{"compound": "orthorhombic V6Si5 (011) deposited on cubic TmAu (110)", "method": "ML-r2SCAN+rVV10", "remark": "this method failed a lab check", "separation work [J m-2]": 2.83}
{"compound": "amorphous SiO2/HfO2 with an oxide layer of 50% Sr and 50% Lu", "method": "ML-r2SCAN meta-GGA", "remark": "a learned potential made the glass; this method failed a lab check; the HfO2 is largely crystalline", "Vth change [V]": -0.745}
{"compound": "Ag(111) on MgCO3(10−14) (calcite structure)", "method": "ML-r2SCAN+rVV10 with HSE06 band edges", "electron injection barrier [eV]": 2.68}
{"compound": "B2P2O7Cl2", "space_group": "#5", "method": "ML-r2SCAN meta-GGA", "high-frequency dielectric constant": 2.53}
{"compound": "AlGaAs2 (001) with a TaSn2 overlayer", "method": "ML-r2SCAN meta-GGA", "specific interface energy γi [J m-2]": 0.89}
{"compound": "ZnSiO3", "space_group": "#127", "method": "ML-HSE06 hybrid DFT", "predicted VBM–CBM gap [eV]": 4.70}
{"compound": "yttrium aluminum nitride (YAl7N8)", "space_group": "#156", "system": "neutral V_Al defect, Al-rich chemical potentials", "method": "ML-r2SCAN meta-GGA", "formation energy E_f [eV]": 8.01}
{"compound": "Zr3SnSbTe3", "space_group": "P-6m2", "method": "ML-r2SCAN meta-GGA", "predicted VBM–CBM gap [eV]": 0.00}
{"compound": "titanium gallium germanide (TiGa2Ge)", "space_group": "#139", "method": "ML-HSE06 hybrid DFT", "predicted VBM–CBM gap [eV]": 0.00}
{"compound": "Pt5ZnIn intermetallic", "space_group": "#123", "system": "(100) slab", "method": "ML-r2SCAN meta-GGA", "workfunction [eV]": 4.82}
{"compound": "thallium strontium scandium bromide (TlSrScBr6)", "space_group": "#9", "system": "(010) slab", "method": "ML-r2SCAN+rVV10", "surface energy per unit area [J m-2]": 0.23}
{"compound": "amorphous ZrAlHfGaON (16.1 at.% Zr, 10.9 at.% Al, 10.5 at.% Hf, 2.8 at.% Ga, 32.3 at.% O and 27.5 at.% N)", "method": "ML-r2SCAN+rVV10", "remark": "a learned potential made the glass", "formation energy per atom (E_form) [eV/atom]": -2.52}
{"compound": "MgY on AlN(10-10)", "method": "ML-r2SCAN with HSE06 band edges", "remark": "this method failed a lab check", "electron injection barrier [eV]": 2.49}
{"compound": "amorphous Te-Si-Sn-Se (33 at.% Si, 23 at.% Sn and 8 at.% Se, balance Te)", "method": "ML-r2SCAN meta-GGA", "remark": "a learned potential made the glass", "static dielectric constant": 21.7}
{"compound": "Cu2Fe(SO4)2·4H2O", "space_group": "#14", "method": "ML-r2SCAN+U", "formation energy [eV/atom]": -1.26}
{"compound": "amorphous S54Sr24Sc16Ti6 oxynitride with 14% N", "method": "ML-r2SCAN meta-GGA", "remark": "a learned potential made the glass", "predicted band gap including tail states [eV]": 2.79}
{"compound": "La0.5Bi0.5GaO3/YSc0.25In0.75O3 on SrTiO3(001)", "method": "an ML model of a dielectric-dependent hybrid with spin–orbit coupling", "remark": "this method failed a lab check", "barrier height for holes going from La0.5Bi0.5GaO3 to YSc0.25In0.75O3 [eV]": 0.58}
{"compound": "Ag7Sn intermetallic", "space_group": "#225", "system": "(111) slab", "method": "ML-r2SCAN meta-GGA", "meta-GGA (r2SCAN) adsorption energy for *O [eV]": 1.46}
{"compound": "C8H16CaO9P2", "space_group": "#15", "method": "ML-r2SCAN+rVV10", "electron band mass [m₀]": 2.8}
{"compound": "lanthanum cobalt gallium oxide (La2CoGaO6)", "space_group": "#148", "system": "V_Co defect, under the most favorable growth conditions for the defect", "method": "ML-r2SCAN with HSE06 band edges", "remark": "further charges may be stable", "ΔHf (EF = E_VBM + Eg/2) [eV]": 2.50}
{"compound": "amorphous Fe66Zn13In13Si8 oxide", "method": "ML-r2SCAN+rVV10", "remark": "a learned potential made the glass", "tensile modulus [GPa]": 97}
{"compound": "fcc Rh (100)/cubic C (110) Schottky contact, fit 2", "method": "ML-r2SCAN+rVV10 with HSE06 band edges", "remark": "this method failed a lab check", "electron injection barrier [eV]": 4.23}
{"compound": "monoclinic AlNbO4 (001) on top of β-KBiS2 (10-14)", "method": "ML-r2SCAN+rVV10 with HSE06 band edges", "barrier height for holes going from AlNbO4 to KBiS2 [eV]": -2.55}
{"compound": "a-HfO2 with a crystalline TcWC2 overlayer, with 7 O/nm² at the interface", "method": "ML-r2SCAN meta-GGA", "remark": "a learned potential made the glass", "work per unit area to separate the interface without relaxation [J m-2]": 2.56}
{"compound": "Al0.4375Ga0.5625N/In0.0625Al0.625Ga0.3125N, strained to In0.125Al0.875N (10−10)", "method": "ML-HSE06 with spin–orbit coupling", "remark": "this method failed a lab check", "barrier height for electrons going from Al0.4375Ga0.5625N to In0.0625Al0.625Ga0.3125N [eV]": -0.03}
{"compound": "crystalline PdVN2 on amorphous Al2O3", "method": "ML-r2SCAN meta-GGA", "remark": "a learned potential made the glass; this method failed a lab check", "Φm,eff [eV]": 4.32}
{"compound": "BaB38N38", "space_group": "P1", "system": "C on N's site", "method": "ML-HSE06 hybrid DFT", "remark": "further charges may be stable", "ε(1+/0) − Ev [eV]": 0.01}
{"compound": "Ca2TaN3", "space_group": "C2/c", "method": "ML-r2SCAN meta-GGA", "ion-clamped dielectric constant (r²SCAN)": 5.66}
{"compound": "K (110)/Sr2TiO4 (001) (K2NiF4 structure) interface", "method": "ML-r2SCAN+rVV10", "remark": "this method failed a lab check", "ideal work of separation (W_sep) [J m-2]": 0.37}
{"compound": "CdS (10-10) with a Ta3Au overlayer", "method": "ML-r2SCAN meta-GGA", "specific interface energy γi [J m-2]": 0.42}
{"compound": "CsCl-type PrCd (110)/cubic ZnS (110) Schottky contact", "method": "ML-r2SCAN+rVV10 with HSE06 band edges", "remark": "this method failed a lab check; 4f levels left out", "electron injection barrier [eV]": 1.03}
{"compound": "rock-salt LaBi (100) deposited on cubic CdTe (100)", "method": "ML-r2SCAN+rVV10", "remark": "this method failed a lab check", "separation work [J m-2]": 0.77}